Output of a DFT surrogate for known or invented materials

Calculations on hexagonal Cu6AlGe [P-6m2] with ML-r2SCAN yield a Re(ε) at 633 nm of -9.5.
With ML-r²SCAN+rVV10 with HSE06 band edges, we obtain for C on Sb's site in Rb3Sb [P63/mmc] (in the growth that favours it most) (remark: further charges may be stable) a formation energy (charge -1, Fermi level at VBM) of 4.57 eV.
With ML-r²SCAN+rVV10 shifted to the HSE06 gap, we obtain for triclinic Hf4P3I4N [P-1] an α at 589 nm (direct transitions only) of 5.5 per μm.
With ML-r2SCAN, we obtain for ZrHf2Ta [P4/mmm] an absorption cross section per particle volume (C_abs/V) for a small sphere immersed in water, 400 to 700 nm of 19.5 μm²/μm³.
Calculations on the (110) face of tetragonal CuAsN2 [I-42d] with ML-r2SCAN yield an estimated E_g(surface) of 0.29 eV.
Calculations on orthorhombic Mg3Au2Ga [Immm] with ML-r2SCAN yield a Debye-averaged speed of sound of 2.03 km/s.
Calculations on tetragonal C24H20AlCl4Ge [I-4] with ML-r²SCAN+rVV10 shifted to the HSE06 gap yield a refractive index at 589 nm of 1.80.
Calculations on hexagonal Ge2PtAl6 [P6_3/m] with ML-r2SCAN yield a position of the reflectivity dip of 554 nm.
With ML-r²SCAN+rVV10 with HSE06 band edges, we obtain for the trigonal PtSe2(0001)/trigonal CaCd2P2(10-11) interface (remark: this method failed a lab check) a p-type SBH of 0.01 eV.
Calculations on tetragonal CaSeS4 [I4_1/amd] with ML-r2SCAN yield a basal-plane hole effective mass of 1.17 mₑ.
With ML-r²SCAN+rVV10 shifted to the HSE06 gap, we obtain for C10H19Cl2N3 [P21] a photon energy at which the direct absorption coefficient reaches 1 μm⁻¹ of 5.40 eV.
With ML-r2SCAN, we obtain for PrTl2Re7Ag2Pt2 [Cmme] an elastic constant C13 of 89 GPa.
With ML-r2SCAN, we obtain for hexagonal UNiGa [P-62m] a ρλ along the most favorable axis of 27.3 ×10⁻¹⁶ Ω m².
Calculations on orthorhombic BaSnGePN5 [P2_12_12_1] with ML-r²SCAN+rVV10 and HSE06 yield a total integrated IR intensity of 9566 km/mol.
Calculations on the (110) face of tetragonal RaSm2PtO5 [P4/mbm] with ML-r2SCAN yield an average surface stress (f_xx + f_yy)/2 (positive in tension) of 0.87 N/m.
With ML-r2SCAN, we obtain for monoclinic CuPdSe2 [C2/m] a modulus of elasticity of 43.4 GPa.